Task: estimate the ML-r²SCAN result for the ScSb3S6 (0001) surface [P-3].
Answer: ionization potential 6.12 eV